1. rhombohedral Ni9Sc2Sr (R-3m, rhombohedral): ML-r2SCAN, quasi-harmonic to first order r²SCAN orientation-averaged coefficient of linear thermal expansion at 300 K 11.8 ppm/°C
2. Sc2Ca2Pt3 (Cmcm), (001) surface: ML-DFT (r2SCAN) surface energy σ 0.99 J m⁻²